According to ML-r²SCAN+rVV10, W (110)/SnO<sub>2</sub> (110) (rutile type) (remark: this method failed a lab check) has a work of separation W<sub>sep</sub> of 2.58 J/m2.
According to ML-r²SCAN+rVV10, Mg (0001)/VB (111) (CrB type) (remark: this method failed a lab check) has a work of separation W<sub>sep</sub> of 2.43 J/m2.
At the ML-r²SCAN+rVV10 level, Sn (100)/WSi<sub>2</sub> (110) (molybdenum disilicide type) (remark: this method failed a lab check) shows a work of separation W<sub>sep</sub> of 1.83 J/m2.
According to ML-r²SCAN+rVV10, Cu (001)/MgAl<sub>2</sub>O<sub>4</sub> (001) (spinel type) (remark: this method failed a lab check) has a work of separation W<sub>sep</sub> of 0.80 J/m2.
At the ML-r²SCAN+rVV10 level, Tl(0001) on TaC(110) (rock salt structure) (remark: this method failed a lab check) shows a work of separation W<sub>sep</sub> of 1.96 J/m2.
According to ML-r²SCAN+rVV10, Cd(0001) on Ta-ended TaN(10−12) (tungsten carbide structure) (remark: this method failed a lab check) has a work of separation W<sub>sep</sub> of 2.52 J/m2.
At the ML-r²SCAN+rVV10 level, Cu (001)/NbSi<sub>2</sub> (0001) (C40 type) (remark: this method failed a lab check) shows a work of separation W<sub>sep</sub> of 3.53 J/m2.
At the ML-r²SCAN+rVV10 level, Ir (111)/RuB<sub>2</sub> (110) (ruthenium diboride type) (remark: this method failed a lab check) shows a work of separation W<sub>sep</sub> of 4.51 J/m2.
According to ML-r²SCAN+rVV10, Re(0001) on SrF2(111) (fluorite structure) (remark: this method failed a lab check) has a work of separation W<sub>sep</sub> of 0.55 J/m2.
According to ML-r²SCAN+rVV10, Fe (110)/Li<sub>3</sub>PO<sub>4</sub> (110) (lithiophosphate type) (remark: this method failed a lab check) has a work of separation W<sub>sep</sub> of 0.65 J/m2.
At the ML-r²SCAN+rVV10 level, Re(0001) on V-ended SrVO3(001) (cubic perovskite structure) (remark: this method failed a lab check) shows a work of separation W<sub>sep</sub> of 2.50 J/m2.
According to ML-r²SCAN+rVV10, Cr(110) on Na2O(110) (antifluorite structure) (remark: this method failed a lab check) has a work of separation W<sub>sep</sub> of 1.72 J/m2.